# Neural-network predictions for known or invented materials (not simulated directly)

ML-r2SCAN run on amorphous Zn58Ga24Sb16Al2 oxide (remark: a learned potential made the glass) finished: static dielectric constant ε0 = 13.1
ML-r2SCAN run on amorphous Sn45Ga22In20Al13 oxide (remark: a learned potential made the glass) finished: static dielectric constant ε0 = 13.7